Crystal	Space group	Functional	Predicted band gap [eV]
triclinic Cr$_{8}$Zn$_{7}$BaO$_{32}$	P1, triclinic	ML-evGW0	5.0
monoclinic PbCu$_{4}$Se$_{4}$O$_{12}$Cl$_{2}$	C2/c, monoclinic	ML-hybrid DFT (HSE06)	3.2
triclinic InHfRb$_{4}$HSe$_{5}$O	P$\bar{1}$, triclinic	ML-hybrid DFT (HSE06)	3.1
triclinic Sc$_{2}$FeTe$_{3}$Se	P1, triclinic	ML-hybrid DFT (HSE06)	1.2
triclinic Cs$_{4}$Na$_{2}$Bi(HIO$_{6}$)$_{2}$·8H$_{2}$O	P$\bar{1}$, triclinic	ML-hybrid DFT (HSE06)	2.1
triclinic C$_{12}$H$_{13}$SrNO$_{3}$	P$\bar{1}$, triclinic	ML-hybrid DFT (HSE06)	4.4
trigonal V$_{4}$W$_{2}$O$_{9}$	P$\bar{3}$c1, trigonal	ML-hybrid DFT (HSE06)	1.1
orthorhombic BiPb$_{2}$F$_{7}$	Cmc2$_{1}$, orthorhombic	ML-hybrid DFT (HSE06)	5.6